Q: What does an ML model of the study of a defect (r²SCAN, against HSE06's band edges) give for P on Si's site in CdSiN2 (Pna21) (remark: further charges may be stable)?
A: The defect formation energy E_f (E_F at midgap, most favorable chemical potentials) is -0.43 eV.